Every entry in this file is a machine-learned estimate of what the listed functional would return, not a calculated or measured result. Some random noise has been added.

Estimated complex binding energy (neutral pair from neutral constituents, positive if bound) for the (Hf_{i} + Nb_{Al}) complex in corundum (aluminum oxide) (ML-HSE06): 2.5 eV.
For reference, the ML-HSE06 E_bind for neutral defects (positive means attraction) for a pair made of Re at the Cu position and the Fe interstitial in cuprite Cu2O is 1.90 eV.
ML-HSE06 predicts the pair binding energy (neutral pair from neutral constituents, isolated defects minus complex) for Bi on Ge's site next to Cd on Ge's site in rutile GeO2 (P42/mnm) to be 2.9 eV.
For the Eb for neutral defects (positive if bound) for interstitial H next to interstitial vanadium in bixbyite In2O3 (Ia-3), the ML-HSE06 value is 0.8 eV.
For a system consisting of Cl_Se-Cr_Zn in cubic zinc selenide, the ML-HSE06 complex binding energy (energy released on pairing) for neutral defects is 0.4 eV.
Density functional theory with ML-r2SCAN puts the segregation energy for the Zn_i defect at the Si (110) face beneath a layer of Rh2Sb (remark: an idealized interface) at -1.97 eV.
Note on the silver–silver complex (Agᵢ–Ag(Al)) in θ-aluminum(III) oxide: E_bind (neutral defects, energy cost of separating the pair) with ML-HSE06 is about 5.38 eV.
